Machine-learning estimates, not calculations

crystal  functional  remark  W_sep [J/m2]
P-3m1 silver subfluoride (01-11) on top of F-43m copper(I) iodide (100)  ML-predicted r2SCAN+rVV10  this method failed a lab check: work of separation  0.6
Pnma chrome carbide (001) on top of Cmcm silver copper sulfide (010)  ML-predicted r2SCAN+rVV10  this method failed a lab check: work of separation  2.6
Fm-3m cobalt disilicide (110) on top of P6_3/mmc Nb2AlC (0001)  ML-predicted r2SCAN+rVV10  -  4.9
P4_2/mnm zinc fluoride (101) on top of Fdd2 palladium tetrafluoride (100)  ML-predicted r2SCAN+rVV10  -  1.2
K(110) on SiO2(110) (rutile structure)  ML-predicted r2SCAN+rVV10  this method failed a lab check: a work of adhesion's change between two substrates  0.9
P6/mmm YB2(10-11) on P4132 Nb3Al2C(100)  ML-predicted r2SCAN+rVV10  -  3.9
P6_3/mcm Zr5Si3 (0001) on top of R-3m RbLuS2 (0001)  ML-predicted r2SCAN+rVV10  this method failed a lab check: work of separation  0.9
R-3 Mo3Te4(11-20) on P63/mmc MoSe2(0001)  ML-predicted r2SCAN+rVV10  this method failed a lab check: work of separation  0.2
P4/mbm Nb3Si2 (100) on top of Fm-3m rubidium bromide (110)  ML-predicted r2SCAN+rVV10  this method failed a lab check: work of separation  0.9
P-3m1 lanthanum oxide (0001) on top of R-3 chromium germanium telluride (0001)  ML-predicted r2SCAN+rVV10  -  0.5
Im-3m cesium (110) on top of P6/mmm yttrium diboride (10-11)  ML-predicted r2SCAN+rVV10  -  0.7
P6_3/mmc praseodymium (0001) on top of Fm-3m yttrium dihydride (110)  ML-predicted r2SCAN+rVV10  -  1.5
P63mc BeO(11-20) on F-43m ScPtSb(110)  ML-predicted r2SCAN+rVV10  -  0.5
I4/mmm titanium trialuminide (112) on top of Pm-3n niobium-tin (110)  ML-predicted r2SCAN+rVV10  -  4.1
Cmcm vanadium monoboride (010) on top of R-3c aluminum fluoride (01-12)  ML-predicted r2SCAN+rVV10  this method failed a lab check: work of separation  0.8
P6/mmm LaCu2 (10-11) on top of P4/nmm lanthanum oxychloride (001)  ML-predicted r2SCAN+rVV10  this method failed a lab check: work of separation  0.5
P4_12_12 Ti5Si4 (100) on top of P6_3/mmc dihafnium sulfide (0001)  ML-predicted r2SCAN+rVV10  -  3.8
Fm-3m Co2MnSi (110) on top of Cmcm vanadium monoboride (010)  ML-predicted r2SCAN+rVV10  -  4.7
I4_1/a strontium tungstate (101) on top of P6_3mc cadmium sulfide (10-10)  ML-predicted r2SCAN+rVV10  -  0.6
R-3m arsenic (0001) on top of Fm-3m barium fluoride (111)  ML-predicted r2SCAN+rVV10  this method failed a lab check: work of separation  0.2
Fm-3m calcium (111) on top of I-42d silver gallium selenide (101)  ML-predicted r2SCAN+rVV10  this method failed a lab check: work of separation  2
Fm-3m platinum (100) on top of Pm-3m CoGa (111)  ML-predicted r2SCAN+rVV10  -  4.4
Pm-3m SrTl (110) on top of Fm-3m magnesium silicide (110)  ML-predicted r2SCAN+rVV10  this method failed a lab check: work of separation  1.2
Pm-3m ScPt (110) on top of Pm-3m HoMg (110)  ML-predicted r2SCAN+rVV10  -  2.4